ML-HSE06 gives a-Si–Mg–O–N (31.4 at.% Si, 6.4 at.% Mg, 47.8 at.% O and 14.3 at.% N) (remark: a learned potential made the glass) an estimated bandgap energy with band tails included of 4.68 eV.
ML-r2SCAN predicts that amorphous Si72Ba18La10 oxynitride with 16% N (remark: a learned potential made the glass) has a static dielectric constant ε0 of 9.0.
ML-RPBE predicts that the rhombohedral Cr26CuLaS3Se18 (0001) surface [#146] has a RPBE adsorption energy of OH of -0.42 eV.
ML-r2SCAN+rVV10 with HSE06 band edges predicts that the Na(110)/rhombohedral trifluoride-structured AlF3(10−10) interface has an n-type Schottky barrier of 1.83 eV.